formula; space group; case; method; remark; result
AlBa2Ge2; No. 71; (121) surface; ML-r²SCAN; -; E_surf 0.48 J m-2
SrSnO3/NaSb0.5Ta0.5O3 heterojunction, strained to SrTiO3 (001); -; -; an ML model of a dielectric-dependent hybrid with spin–orbit coupling; this method failed a lab check; conduction-band offset (NaTa0.5Sb0.5O3 minus SrSnO3) 0.61 eV
glassy Te23.8Nb7.1Hf1.3O67.8; -; -; ML-r²SCAN; a learned potential made the glass; static relative permittivity 24.7
interface between Co3Fe and a-HfO2, with 4.5 interfacial O atoms per nm²; -; -; ML-r²SCAN; a learned potential made the glass; unrelaxed work of separation 2.65 J m-2